Calculated results with some random noise added

Q: What does approximate HSE06 give for Ag interstitial, q = 0 in C (diamond-cubic, unpaired electrons: 3) (remark: If the spin changes on the way, to 1 unpaired electrons, the barrier in r2SCAN could be as low as 4.51 eV; If the spin changes on the way, to 1 unpaired electrons, the barrier in HSE06 could be as low as 4.36 eV)?
A: The migration enthalpy (in all three dimensions) is 6.04 eV.

Task: estimate the approximate HSE06 result for F on O's site next to Y on Hf's site in HfZrO4 in Pc (an ordered alloy).
Answer: thermodynamic 0/-2 level above the valence band 5.21 eV

Q: What does approximate HSE06 give for one Mg atom in place of a host Zr atom paired with an extra H atom between lattice sites at nearest-neighbour distance in monoclinic ZrO2?
A: The binding energy in the neutral charge state is 3.88 eV.

Q: What does approximate HSE06 give for Al on the Si site next to a vacant Si site in 3C-SiC (remark: Al_Si–v_Si(+1) can rearrange into a lower defect; Al_Si–v_Si can rearrange into a lower defect; Al_Si(0) may not be converged; v_Si(+1) can rearrange into a lower defect; v_Si can rearrange into a lower defect)?
A: The energy gain upon Al_Si(0) + v_Si(+1) → Al_Si–v_Si(+1) is 0.25 eV.